Machine-learning estimates, not calculations

| Crystal | Symmetry | Case | Theory | Remark | Result |
|---|---|---|---|---|---|
| beta-gallia | - | (B_Ga + O_i) complex | ML-HSE06 hybrid DFT | shallow levels aren't counted | transition level above valence band (+1/0) 1.6 eV |
| HfZrO4 | Pc | Sb on Hf's site next to interstitial H, an ordered alloy | ML-HSE06 hybrid DFT | shallow levels aren't counted | transition level above valence band (+2/0) 3.64 eV |
| theta-Al2O3 | C2/m | C on O's site next to interstitial Fe | surrogate HSE06 hybrid DFT | - | binding energy (positive if they attract) (between neutral defects) 2.57 eV |
| α-quartz silicon dioxide | P3221, #154 | (Be_Si + C_i) complex | ML-estimated HSE06 hybrid DFT | shallow levels aren't counted | transition level above valence band (-2/-4) 7.18 eV |
| SiC | F-43m | S migration by the vacancy mechanism, 3C, on Si's site, paired with a vacancy of Si, charge -2 | estimated r2SCAN meta-GGA | - | migration barrier 4.47 eV |
| HfO2 | Pca21 | C on Hf's site next to In on Hf's site | ML-HSE06 hybrid DFT | - | binding energy (positive if they attract) (C_Hf(+2) + In_Hf(-1) → C_Hf–In_Hf(+1)) 0.86 eV |
| 2H-molybdenum(IV) sulfide | - | (B_Mo + Cl_S) complex | ML-HSE06 hybrid DFT | shallow levels aren't counted | transition level below conduction band (0/-1) 1.28 eV |
| cuprite (dicopper oxide) | - | (Na_Cu + Zr_Cu) complex | ML-HSE06 hybrid DFT | - | binding energy (positive if they attract) (between neutral defects) 0.19 eV |
| rutile stannic oxide | - | (As_O + Mn_Sn) complex | ML-HSE06 hybrid DFT | - | binding energy (positive if they attract) (As_O(+2) + Mn_Sn(0) → As_O–Mn_Sn(+2)) 2.1 eV |
| monoclinic zirconium oxide | - | (In_Zr + Ta_Zr) complex | estimated HSE06 hybrid DFT | - | binding energy (positive if they attract) (In_Zr(-1) + Ta_Zr(0) → In_Zr–Ta_Zr(-1)) 0.06 eV |
| cubic diamond (carbon) | - | (Al_C + F_i) complex | estimated HSE06 hybrid DFT | shallow levels aren't counted | transition level above valence band (-1/-2) 3.2 eV |
| diamond cubic Si | Fd-3m | Ag on Si's site next to Al on Si's site | ML-HSE06 hybrid DFT | - | binding energy (positive if they attract) (Ag_Si(0) + Al_Si(-1) → Ag_Si–Al_Si(-1)) 0.75 eV |